ML-DFT (PBEsol) gives the (1 0 0) surface of CoHf₂IrSi₂ (space group Pnma) an E_surf of 2.76 J/m2.